Machine-learning estimates, not calculations

the orthorhombic YGe (001)/tetragonal AgGaSe2 (110) interface was studied in ML-r2SCAN+rVV10 (remark: this method failed a lab check: work of separation), where its work of separation W_sep equals 1.58 J m⁻².
Within ML-r2SCAN+rVV10, the tetragonal SrMoO4 (001)/orthorhombic SrBi2Ta2O9 (100) interface is found to have a work of separation W_sep of 1.14 J m⁻².
Within ML-r2SCAN+rVV10, the cubic HfRu (100)/monoclinic Sc2Si2O7 (010) interface (remark: this method failed a lab check: work of separation) is found to have a work of separation W_sep of 1.81 J m⁻².
the bct Pa (101)/cubic Si (100) interface was studied in ML-r2SCAN+rVV10 (remark: this method failed a lab check: work of separation), where its work of separation W_sep equals 3.2 J m⁻².
Within ML-r2SCAN+rVV10, P4/mmm MnPd(101) on I4/mmm KAgO(101) (remark: this method failed a lab check: work of separation) is found to have a work of separation W_sep of 1.15 J m⁻².
the cubic SrPd2 (110)/cubic TiC (100) interface was studied in ML-r2SCAN+rVV10, where its work of separation W_sep equals 2.21 J m⁻².
Within ML-r2SCAN+rVV10, the trigonal Co2AlSi2 (11-20)/cubic SrSe (100) interface (remark: this method failed a lab check: work of separation) is found to have a work of separation W_sep of 0.79 J m⁻².
Within ML-r2SCAN+rVV10, the Ni2Si (100)–Ru (0001) interface (remark: this method has passed no lab check, and failed one on pairs that react) is found to have a work of separation W_sep of 4.38 J m⁻².
Fm-3m NaI(100) on F-43m GaSb(110) was studied in ML-r2SCAN+rVV10, where its work of separation W_sep equals 0.18 J m⁻².
Within ML-r2SCAN+rVV10, the cubic Si (111)/orthorhombic MgTi2O5 (001) interface is found to have a work of separation W_sep of 1.7 J m⁻².
the cubic MgAg (110)/tetragonal Ni3P (101) interface was studied in ML-r2SCAN+rVV10, where its work of separation W_sep equals 2.44 J m⁻².
Within ML-r2SCAN+rVV10, the hexagonal MnSb (10-10)/tetragonal Ti5Se4 (110) interface is found to have a work of separation W_sep of 0.93 J m⁻².